Bi3Sn (P4/mmm) by ML-r²SCAN → interband ε2 (2 eV) 17
Pm-3m LiTl(110) on Fddd TiSi2(001) by ML-r²SCAN+rVV10 → contact potential 0.0 eV